ML-r²SCAN gives Be2 Cl8 Ga1 Ge4 Li1 S8 in C2, No. 5 a direction-averaged phonon thermal conductivity of the isotopically pure crystal at room temperature from the Boltzmann transport equation with r2SCAN of 0.66 W/(m K).